According to ML-DD-RSH-CAM, Ba replacing Cd (Ba_Cd) in Cd2MgSe2S (Cmc21) (remark: further charges may be stable) has an ε(+/0) − Ev of 0.5 eV.